Machine-learning estimates for known or invented materials (not first-principles results)

crystal & space group & case & functional & result \\
\hline
C$_{12}$H$_{10}$N$_{4}$O$_{3}$ & P3 & absolute temperature 300 K & ML-DFT-r2SCAN & phonon thermal conductivity of the isotopically pure crystal 1.5 W/m·K \\
Sr3MoO6 & R-3 & at 300 K & ML-DFT-r2SCAN & phonon thermal conductivity of the isotopically pure crystal 5 W/m·K \\
ZnSi$_{2}$PN$_{5}$ & Cmc2$_{1}$ & - & ML-DFT-r2SCAN & lattice contribution to the thermal conductivity at room temperature (directional average, single isotope per element, r2SCAN + BTE) 27 W/m·K \\
Sc$_{2}$Sr$_{4}$Ge$_{3}$Te$_{12}$ & P6$_{3}$/m & absolute temperature 300 K & ML-r2SCAN+rVV10 & phonon thermal conductivity of the isotopically pure crystal 0.5 W/m·K \\